Learned estimates of DFT results.

When molybdenum diphosphide (MoP2) in C2/m, no. 12 is calculated with ML-DFT-HSE06, the predicted band gap is 0.00 eV.
When Rb5 S4 Tl1 in Pmmn, no. 59 is calculated with ML-DD-r²SCANH with spin-orbit coupling, the predicted band gap is 3.67 eV.